These calculated values have been blurred a little, so none is exact

approximate r2SCAN predicts that the Zn interstitial, q = 0 in MoS2 (space group P63/mmc) (bulk 2H) has an energy barrier for diffusion (excluding formation) (within the (0 0 1) plane) of 1.31 eV.

approximate HSE06 gives interstitially diffusing B [+3] in ZrSiO4 (space group I41/amd) (zircon-type) an energy barrier for diffusion (excluding formation) (along [0 0 1]) of 0.71 eV.

approximate r2SCAN predicts that vacancy-mediated Ge_Y (V_Y partner) in the -2 charge state in Y2O3 (space group Ia-3) (bixbyite) has a migration energy (in all three dimensions) of 2.62 eV.

approximate r2SCAN gives the Ca interstitial [+2] in BeO (wurtzite) (remark: r2SCAN's barrier changed by +0.30 eV from the smaller supercell to the larger, so it may not be converged in the cell's size) a diffusion barrier (within the (0 0 1) plane) of 1.6 eV.

approximate HSE06 gives Sb(i) carrying total charge +3 in ZnSe (space group F-43m) (zinc-blende) a rate-limiting migration barrier (in all three dimensions) of 0.32 eV.

approximate r2SCAN predicts that H migration by the interstitial mechanism in In2O3 (space group Ia-3) (bixbyite, charge +1) has a hopping barrier for long-range diffusion (in all three dimensions) of 1.03 eV.

approximate HSE06 predicts that Ti(La) diffusing via V(La) [-2] in La2O3 (hexagonal) has a migration enthalpy (within the (0 0 1) plane) of 1.87 eV.

approximate HSE06 gives Mg_int in the +2 charge state in rutile TiO2 a rate-limiting migration barrier (along [0 0 1]) of 0.54 eV.

approximate r2SCAN predicts that N_O + V_O complex carrying total charge +1 in HfO2 (space group Pca21) (polar orthorhombic) has a migration enthalpy (along [0 0 1]) of 0.9 eV.

approximate r2SCAN gives Ti on interstitial sites [+2] in β-Si3N4 (unpaired electrons: 2) a migration barrier (along [0 0 1]) of 0.78 eV.

approximate HSE06 gives the As interstitial, q = -1 in zinc-blende ZnTe a kinetic barrier to long-range diffusion (in all three dimensions) of 0.27 eV.

approximate r2SCAN predicts that F on the O site paired with a O vacancy [+1] in rutile SnO2 (remark: The lowest form has the vacancy as far from the guest as the definition allows, so they may repel, and be kept together only by the definition; In r2SCAN, at the highest saddle, a mostly filled level lies 0.13 eV above the host's conduction edge, so with that method's gap the defect may not hold this charge there) has a hopping barrier for long-range diffusion (in all three dimensions) of 2.73 eV.